Surrogate-model predictions

YB2(10-11)/NbAs(101) stack
functional: ML-estimated r2SCAN+rVV10
work of separation: 2.23 J/m²

Y(0001)/corundum-structured Al2O3(11−20)
functional: ML-estimated r2SCAN+rVV10
remark: this method failed a lab check: a work of adhesion's change between two substrates
work of separation: 2.18 J/m²